Machine-learning estimates, not calculations

Task: estimate the ML-r²SCAN result for Ar migration by the interstitial mechanism in AlAs (F-43m) (zinc-blende, charge 0).
Answer: migration barrier 1.18 eV

Task: estimate the ML-predicted r²SCAN result for Mo_i diffusion in CaF2 (calcium fluoride) (Fm-3m) (fluorite-type, +4 charge state).
Answer: migration barrier 2.26 eV

Task: estimate the ML-predicted r²SCAN result for the Cu–vacancy pair moving on the Al sublattice in Al2O3 (alumina) (R-3c) (corundum, -4 charge state).
Answer: migration barrier 2.3 eV

Q: What does estimated r²SCAN give for N migration by the vacancy mechanism in HfO2 (P21/c) (monoclinic, on O's site, paired with a vacancy of O, charge +1)?
A: The migration barrier is 2.25 eV.

Q: What does ML-predicted r²SCAN give for W_i diffusion in GaSb (gallium antimonide) (F-43m) (zinc-blende, neutral)?
A: The migration barrier is 1.07 eV.

Task: estimate the ML-r²SCAN result for Ni_i diffusion in WSe2 (tungsten diselenide) (P63/mmc) (bulk 2H, +1 charge state).
Answer: migration barrier 0.64 eV

Q: What does ML-estimated r²SCAN give for Mo_i diffusion in ordered In0.5Ga0.5As (P-4m2) (ordered zinc-blende, +3 charge state)?
A: The migration barrier is 1.27 eV.

Q: What does ML-estimated HSE06 give for the I–vacancy pair moving on the O sublattice in Y2O3 (yttrium oxide) (Ia-3) (bixbyite, +1 charge state)?
A: The migration barrier is 2.94 eV.

Task: estimate the surrogate HSE06 result for the Nb–vacancy pair moving on the Si sublattice in SiC (silicon carbide) (F-43m) (3C, +2 charge state).
Answer: migration barrier 6.38 eV

Q: What does estimated HSE06 give for Fe migration by the interstitial mechanism in ZrO2 (P21/c) (monoclinic, charge +1)?
A: The migration barrier is 2.65 eV.

Q: What does ML-r²SCAN give for He_i diffusion in InP (indium phosphide) (F-43m) (zinc-blende, neutral)?
A: The migration barrier is 0.84 eV.

Q: What does ML-estimated r²SCAN give for P migration by the interstitial mechanism in YOF (R-3m) (rhombohedral, charge +3)?
A: The migration barrier is 1.58 eV.

Q: What does ML-estimated r²SCAN give for vanadium migration by the interstitial mechanism in AlN (P63mc) (wurtzite, charge +3)?
A: The migration barrier is 2.01 eV.

Task: estimate the estimated HSE06 result for Au_i diffusion in BeO (beryllium oxide) (P63mc) (wurtzite, +1 charge state).
Answer: migration barrier 0.78 eV

Q: What does ML-r²SCAN give for Ge_i diffusion in Cu2O (cuprous oxide) (Pn-3m) (cuprite, +4 charge state)?
A: The migration barrier is 0.89 eV.

Task: estimate the surrogate r²SCAN result for P_i diffusion in GeO2 (germanium dioxide) (P42/mnm) (rutile, -1 charge state).
Answer: migration barrier 1.6 eV

Task: estimate the ML-r²SCAN result for Cl_i diffusion in TiO2 (titanium dioxide) (P42/mnm) (rutile, +3 charge state).
Answer: migration barrier 1.23 eV

Task: estimate the ML-estimated r²SCAN result for Ta migration by the interstitial mechanism in ZnTe (F-43m) (zinc-blende, charge 0).
Answer: migration barrier 1.31 eV

Task: estimate the ML-estimated r²SCAN result for Sn_i diffusion in Si2N2O (disilicon dinitride oxide) (Cmc21) (orthorhombic, +4 charge state).
Answer: migration barrier 1.54 eV

Q: What does estimated HSE06 give for Cu migration by the interstitial mechanism in HfZrO4 (Pc) (ordered ferroelectric, charge +2)?
A: The migration barrier is 1.72 eV.

Q: What does ML-predicted r²SCAN give for Ga_i diffusion in Si (silicon) (Fd-3m) (diamond-cubic, neutral)?
A: The migration barrier is 1.16 eV.

Task: estimate the ML-r²SCAN result for Mn_i diffusion in ordered Si0.5Ge0.5 (F-43m) (ordered zinc-blende, +3 charge state).
Answer: migration barrier 0.92 eV

Task: estimate the ML-r²SCAN result for Au migration by the vacancy mechanism in TiSi2 (Fddd) (C54, on Si's site, paired with a vacancy of Si).
Answer: migration barrier 1.35 eV

Task: estimate the ML-predicted HSE06 result for the O–vacancy pair moving on the Te sublattice in CdTe (cadmium telluride) (F-43m) (zinc-blende, neutral).
Answer: migration barrier 1.79 eV

Q: What does estimated HSE06 give for N_i diffusion in LaAlO3 (lanthanum aluminate) (R-3c) (rhombohedral, -1 charge state)?
A: The migration barrier is 1.46 eV.

Q: What does ML-r²SCAN give for the Re–vacancy pair moving on the Zn sublattice in ZnO (zinc oxide) (P63mc) (wurtzite, +3 charge state)?
A: The migration barrier is 2.19 eV.

Q: What does ML-HSE06 give for Pt migration by the interstitial mechanism in GaP (F-43m) (zinc-blende, charge +2)?
A: The migration barrier is 0.95 eV.

Task: estimate the ML-estimated r²SCAN result for Pd migration by the interstitial mechanism in GaN (P63mc) (wurtzite, charge +3).
Answer: migration barrier 1.16 eV

Task: estimate the ML-r²SCAN result for the Ge–vacancy pair moving on the N sublattice in TaN (tantalum nitride) (P-6m2) (WC-type).
Answer: migration barrier 5.27 eV

Task: estimate the ML-predicted HSE06 result for Sc migration by the vacancy mechanism in C (Fd-3m) (diamond-cubic, on C's site, paired with a vacancy of C, charge -2).
Answer: migration barrier 8.26 eV

Q: What does surrogate r²SCAN give for I_i diffusion in ZnSe (zinc selenide) (F-43m) (zinc-blende, -1 charge state)?
A: The migration barrier is 0.86 eV.

Task: estimate the surrogate HSE06 result for Cr_i diffusion in BAs (boron arsenide) (F-43m) (zinc-blende, neutral).
Answer: migration barrier 2.31 eV